Machine-learning estimates, not calculations

At the estimated r2SCAN+rVV10 level, the Mg2Ge(110) (Fm-3m)/GaAs(110) (F-43m) interface shows a work of separation per unit area of 0.99 J/m^2.
According to estimated r2SCAN+rVV10, the WSi2(101) (I4/mmm)/Co2FeAl(100) (Fm-3m) interface has a work of separation per unit area of 4.44 J/m^2.
At the estimated r2SCAN+rVV10 level, the SrSe(100) (Fm-3m)/GeTe(11-20) (R3m) interface shows a work of separation per unit area of 0.44 J/m^2.
According to estimated r2SCAN+rVV10, the Cu(111)/Pd2Si(11−21) interface (remark: this method has passed no lab check, and failed one on pairs that react) has an interface separation energy of 2.85 J/m^2.
According to estimated r2SCAN+rVV10, F-43m NbFeSb(110) on P4/mmm K2PdCl4(201) has a work of separation per unit area of 0.9 J/m^2.
At the estimated r2SCAN+rVV10 level, P63/mmc RhTe(10-10) on P63/m Nb3S4(10-10) shows a work of separation per unit area of 1.2 J/m^2.
According to estimated r2SCAN+rVV10, the Co(111) (Fm-3m)/RuO2(110) (P4_2/mnm) interface has a work of separation per unit area of 2.49 J/m^2.
At the estimated r2SCAN+rVV10 level, the PtIn2(111) (Fm-3m)/Hf5Si3(0001) (P6_3/mcm) interface shows a work of separation per unit area of 3.46 J/m^2.